Surrogate-model predictions for materials that may not exist

Formula & Symmetry & Case & Method & Remark & Result \\
\hline
monoclinic SnCdAg₂S₄ & Pc, No. 7 & Al dopant on a Sn site, at the allowed chemical potentials that minimize its formation energy & ML-r²SCAN+rVV10 with HSE06 band edges & further charges may be stable & formation energy with the Fermi level at midgap 0.45 eV \\
V3Sb on AlGaN2(000-1) & - & - & ML-r²SCAN & - & interfacial energy σ 0.86 J m⁻² \\
trigonal Mn₃MgAs₄O₁₄ & P3m1, No. 156 & (11-21) surface & ML-r²SCAN & - & γ_surf 0.73 J m⁻² \\
orthorhombic C₅H₉ErN₂O₈ & C222₁, No. 20 & - & ML-r²SCAN+rVV10 & - & conduction-band effective mass 6.7 m_0 \\
In₀.₁₈₇₅Ga₀.₈₁₂₅Sb/In₀.₀₆₂₅Al₀.₉₃₇₅As₀.₉₃₇₅Sb₀.₀₆₂₅ heterojunction (substrate: AlAs₀.₂₅Sb₀.₇₅(001)) & - & - & ML-HSE06 with spin–orbit coupling & this method failed a lab check & valence band offset (In₀.₁₈₇₅Ga₀.₈₁₂₅Sb relative to In₀.₀₆₂₅Al₀.₉₃₇₅As₀.₉₃₇₅Sb₀.₀₆₂₅) 0.94 eV \\
orthorhombic Na₂Ni₂C₃O₉ & Amm2, No. 38 & - & ML-r²SCAN+rVV10 & - & formation energy from the elements -1.61 eV atom⁻¹ \\
Si2BAsO8 & P-4 & (110) surface, from the bulk band edges & ML-HSE & - & IP 10.42 eV \\
triclinic MnHfLa₂O₆ & P-1, No. 2 & temperature: 300 & ML-r²SCAN & - & average lattice thermal conductivity κL at room temperature without isotope scattering (Boltzmann transport equation, r2SCAN) 3.09 W/mK \\
MgAl3SiGeP5 & P-1 & Ni on Mg's site & ML-HSE & further charges may be stable & trap level Et − Ev (0/+1) 0.11 eV \\
monoclinic MgZr₃SbPtO₇ & Cm, No. 8 & - & ML-r²SCAN & - & formation energy from the elements -2.86 eV atom⁻¹ \\
monoclinic AmPaLi₂O₆ & P2₁/c, No. 14 & - & ML-HSE & - & estimated E_gap 2.63 eV \\
amorphous Hf35Al34Ta31 oxide & - & - & ML-r²SCAN with HSE06's shift & a learned potential made the glass; this method failed a lab check & estimated Eg (Tauc) 4.97 eV \\
amorphous Ga₀.₁₂Sb₀.₁₁Se₀.₇₇ & - & - & an ML model of a learned potential & - & mass density (ρ) 4.65 g/cm³ \\
ZrS₂ monolayer/1T-TaS₂ & - & - & ML-r²SCAN+rVV10 with HSE06 band edges & this method failed a lab check & n-SBH 0.35 eV \\
orthorhombic MgZn₂Br₆·6H₂O & Immm, No. 71 & - & ML-r²SCAN+rVV10 & - & effective hole mass 3.11 m_0 \\
Ba0.5Sr0.5Ti0.5Ge0.5O3/KTaO3 on AgTaO3(001) & - & - & an ML model of a dielectric-dependent hybrid with spin–orbit coupling & this method failed a lab check & conduction band offset (KTaO₃ relative to Ba₀.₅Sr₀.₅Ti₀.₅Ge₀.₅O₃) -1.06 eV \\